Output of a DFT surrogate for real and hypothetical materials (not first-principles results):

| Formula | Space group | Case | Method | Remark | Result |
|---|---|---|---|---|---|
| C6H4N4O3Zn | P2_1/c, no. 14 | Cl incorporated on the O sublattice | ML-DD-RSH-CAM | further charges may be stable | (0/-1) defect level above the top of the valence band 2.9 eV |
| film of CoAl(110) on KBr(001) | - | - | ML-r²SCAN+rVV10 | this method failed a lab check | reversible work per unit area to separate the interface into two free surfaces 0.3 J/m2 |